Sr6As3Cu2S (#12) by ML-r2SCAN => imaginary part of the dielectric constant due to interband transitions at 3 eV 7.47
Gd4Te7 (#111) by ML-r2SCAN => energy of the lowest non-ferromagnetic order relative to the ferromagnetic state -5 meV per magnetic atom
Cs3Cr2Cl9 (#194) by ML-r2SCAN+U+rVV10 shifted to the HSE06 gap => birefringence at 589 nm 0.0182
Sr2MnGe2O7 melilite by ML-r2SCAN+U => F_vib(298 K) 26 meV atom⁻¹
Rb6MnF12 (#148) by ML-r2SCAN+U => atomic volume 19.7 Å^3/atom
Al2CS (#115), Si_Al center, at the defect's most favorable μ limit by ML-r2SCAN with HSE06 band edges (remark: further charges may be stable) => defect formation energy ΔHD,q (q = -1, EF = EV) 3.62 eV
Ni2CuGa (#51) by ML-r2SCAN => atomic volume 11.4 Å^3/atom
BeCdSn2As4 (#82), O_As center, at the defect's most favorable μ limit by ML-r2SCAN+rVV10 with HSE06 band edges (remark: further charges may be stable) => defect formation energy ΔHD,q (q = -1, EF = EV) 3.70 eV